K2NaAgSe2 [Ibam] (at 300 K) was studied in ML-r2SCAN+rVV10, where its lattice thermal conductivity κl in the absence of isotopic disorder equals 0.92 W/(m·K).
Sr3VO4(AsO4) [R3] (at 300 K) was studied in ML-DFT-r2SCAN, where its lattice thermal conductivity κl in the absence of isotopic disorder equals 1.11 W/(m·K).
Within ML-DFT-r2SCAN, RhCsSe2 [R-3m, No. 166] (temperature: 300) is found to have a direction-averaged phonon thermal conductivity of the isotopically pure crystal at room temperature from the Boltzmann transport equation with r2SCAN of 5.4 W/(m·K).
BiLi2SbS4 [P2/m, No. 10] (absolute temperature 300 K) was studied in ML-r2SCAN+rVV10, where its lattice thermal conductivity κl in the absence of isotopic disorder equals 1.35 W/(m·K).
Ag7CuGe4Se4S8 [C2221] was studied in ML-r2SCAN+rVV10, where its direction-averaged phonon thermal conductivity of the isotopically pure crystal at room temperature from the Boltzmann transport equation with r2SCAN equals 0.302 W/(m·K).
Within ML-DFT-r2SCAN, Pt2LiSe3 [P-3m1, No. 164] is found to have a direction-averaged phonon thermal conductivity of the isotopically pure crystal at room temperature from the Boltzmann transport equation with r2SCAN of 4.1 W/(m·K).
Cu3GeTa2NbO11 [P-1, No. 2] (absolute temperature 300 K) was studied in ML-r2SCAN+U, where its lattice thermal conductivity κl in the absence of isotopic disorder equals 1.78 W/(m·K).
ordered AgAl0.5Ga0.5Te2 [I-42m, No. 121] (temperature: 300) was studied in ML-r2SCAN+rVV10, where its direction-averaged phonon thermal conductivity of the isotopically pure crystal at room temperature from the Boltzmann transport equation with r2SCAN equals 1.71 W/(m·K).
CsNdO2 [P63/mmc] (at 300 K) was studied in ML-DFT-r2SCAN, where its lattice thermal conductivity κl in the absence of isotopic disorder equals 5.4 W/(m·K).
ordered MgSe0.5S0.5 [P-4m2, No. 115] (absolute temperature 300 K) was studied in ML-DFT-r2SCAN, where its lattice thermal conductivity κl in the absence of isotopic disorder equals 22.5 W/(m·K).
Within ML-DFT-r2SCAN, ThSnO4 [P4bm] (at 300 K) is found to have a lattice thermal conductivity κl in the absence of isotopic disorder of 11.2 W/(m·K).
Within ML-r2SCAN+D4, Si3C2S2 [P42/nmc, No. 137] is found to have a direction-averaged phonon thermal conductivity of the isotopically pure crystal at room temperature from the Boltzmann transport equation with r2SCAN of 126 W/(m·K).
La6Ba3Se2S12 [Cmce, No. 64] was studied in ML-DFT-r2SCAN, where its direction-averaged phonon thermal conductivity of the isotopically pure crystal at room temperature from the Boltzmann transport equation with r2SCAN equals 1.21 W/(m·K).
Within ML-r2SCAN+rVV10, phosphorus pentasulfide [C2/c, No. 15] (absolute temperature 300 K) is found to have a lattice thermal conductivity κl in the absence of isotopic disorder of 1.58 W/(m·K).
Within ML-DFT-r2SCAN, Rb2Mn3S4 [P21] (at 300 K) is found to have a lattice thermal conductivity κl in the absence of isotopic disorder of 1.13 W/(m·K).
Within ML-DFT-r2SCAN, Ba2SbAsPt2Se12 [C2] (at 300 K) is found to have a lattice thermal conductivity κl in the absence of isotopic disorder of 0.71 W/(m·K).